C9H15GdCo12 in P21/c was studied in ML-r²SCAN+rVV10, where its K/μ equals 2.0.
InNi2CoN in P4/mmm was studied in ML-r²SCAN, where its K/μ equals 2.6.
Within ML-r²SCAN, Sc3BeB in Amm2 is found to have a K/μ of 1.5.
CuDy3SiSe7 in P63 was studied in ML-r²SCAN, where its K/μ equals 2.0.
Within ML-r²SCAN, AlCu16Si3Pd4 in C2/m is found to have a K/μ of 3.1.
Within ML-r²SCAN+rVV10, EuNa4P2S8 in Ibam is found to have a K/μ of 1.9.
Within ML-r²SCAN, AuGa6Fe in P4/mmm is found to have a K/μ of 2.7.
Within ML-r²SCAN, AlCuHfIr in F-43m is found to have a K/μ of 4.2.
Within ML-r²SCAN, Ti15W17 in Fm-3m is found to have a K/μ of 3.3.
Sc2MnCd2S6 in C2/m was studied in ML-r²SCAN, where its K/μ equals 2.1.
Within ML-r²SCAN, Sc3As2Te in P63/mmc is found to have a K/μ of 1.5.
RhCoCa6 in R-3 was studied in ML-r²SCAN, where its K/μ equals 1.8.
Within ML-r²SCAN, Cu2ZnSnTe2S2 in Fmm2 is found to have a K/μ of 2.4.
CoTeO4 in P2/m was studied in ML-r²SCAN+U, where its K/μ equals 1.9.
Within ML-r²SCAN, Pt7InGe2 in Cmmm is found to have a K/μ of 3.5.
Sr5Sb2Al in I4/mcm was studied in ML-r²SCAN, where its K/μ equals 1.5.
Within ML-r²SCAN, Al4Rh5Zr in P4/mmm is found to have a K/μ of 2.0.
Within ML-r²SCAN+rVV10, Bi2Te2S in P21/m is found to have a K/μ of 2.9.
Within ML-r²SCAN+rVV10, C30H30Dy2N2O16 in P-1 is found to have a K/μ of 2.3.
Within ML-r²SCAN, yttrium selenite (Y2(SeO3)3) in P-1 is found to have a K/μ of 1.6.
Within ML-r²SCAN, nickel arsenide (NiAs) in Pnma is found to have a K/μ of 2.4.
Within ML-r²SCAN, Hf2Ba in Fd-3m is found to have a K/μ of 1.7.
Sn3Rh2Pd2 in C2/m was studied in ML-r²SCAN, where its K/μ equals 3.3.
Au15Al3Sc10Mg2 in R-3m was studied in ML-r²SCAN, where its K/μ equals 3.5.
Within ML-r²SCAN, RuTi4La in Pmma is found to have a K/μ of 2.2.
Within ML-r²SCAN, Zn2RbSi2 in I4/mmm is found to have a K/μ of 1.5.
Within ML-r²SCAN, Zn2CuZr in P4/mmm is found to have a K/μ of 2.5.
Within ML-r²SCAN, Ag2MgLa3 in P63mc is found to have a K/μ of 3.0.
Within ML-r²SCAN+U, SnTaAg2O8 in Cmmm is found to have a K/μ of 2.5.
W8Ca7NaO31F in P1 was studied in ML-r²SCAN, where its K/μ equals 2.1.
Within ML-r²SCAN, PtRh2Mn in I4/mmm is found to have a K/μ of 2.0.
Within ML-r²SCAN, Ni6PdSc in C2/m is found to have a K/μ of 2.5.